formula, space group, case, functional, remark, result
ZnCoVS4, #74, -, ML-DFT-r2SCAN, -, plasma frequency 0.84 eV
Pt, -, dilute-limit Co incorporation, ML-DFT-r2SCAN, -, heat of solution from its element -0.65 eV
Bi5Ti2O12, C2/m, -, ML-DFT-r2SCAN, -, formation energy -1.85 eV/atom
PdSn/Ga2AsSb(110) contact, -, -, ML-DFT-r2SCAN, -, interface energy 0.60 J/m²
Sn2SbSe3, #71, -, ML-r2SCAN+rVV10, -, formation energy -0.27 eV/atom
BaSnO3/KxAg1−xNbO3 (x = 0.5) heterostructure (substrate: AgTaO3(001)), -, -, an ML model of a dielectric-dependent hybrid + spin-orbit coupling, this method failed a lab check, electron barrier from the first layer into the second -0.17 eV
Ca4SbNTe, #63, at 300 kelvin, ML-r2SCAN+rVV10, -, isotopically pure lattice thermal conductivity 3.9 W/(m K)
NiRhO4, #65, (101) surface, an ML model of the study of adsorption in HSE06 (starting from r2SCAN's structures), -, adsorption energy of F by HSE06 1.14 eV
"glassy Sc-Si-Y-O-N (cation ratio Sc:Si:Y = 48:33:19, N/(N+O) = 0.15)", -, -, an ML model of a learned potential, -, density 3.75 g/cm³
Al0.125Ga0.875As0.5625Sb0.4375/CdS0.8125Te0.1875 on InP(001), -, -, ML-HSE06 + spin-orbit coupling, this method failed a lab check, hole barrier from the first layer into the second 1.12 eV
Pt2Ga3/GaAs(110) contact, -, -, ML-DFT-r2SCAN, -, interface energy 0.88 J/m²
Ca4Pm3YO10, #147, "Y vacancy defect, defect formation energy minimized over growth conditions", ML-r2SCAN with HSE06 band edges, further charges may be stable, formation energy with Fermi level in mid gap 1.05 eV